Estimates for ideal, clean interfaces

formula  theory  remark  ideal work of separation [J/m^2]
NbB2(10-11) on BaMg2P2(0001)  ML-estimated r2SCAN+rVV10  this method failed a lab check: work of separation  1.31
Ni2Ge(101) on BaCu4S3(011)  ML-estimated r2SCAN+rVV10  this method failed a lab check: work of separation  1.65
Fe(100) on BaBiO3(010)  ML-estimated r2SCAN+rVV10  this method failed a lab check: work of separation  2.47
Fm-3m YP(100) on Pm-3m TmAu(100)  ML-estimated r2SCAN+rVV10  -  1.84
Sr(10-10) on Nb3Pt(100)  ML-estimated r2SCAN+rVV10  -  2.21
Ir(111) on LuN(100)  ML-estimated r2SCAN+rVV10  this method failed a lab check: work of separation  2.4
HfIr3(100) on Ag2SO4(011)  ML-estimated r2SCAN+rVV10  this method failed a lab check: work of separation  2.32
Pm-3m TiIr3(111) on C2/c SrAl4O7(100)  ML-estimated r2SCAN+rVV10  this method failed a lab check: work of separation  1.35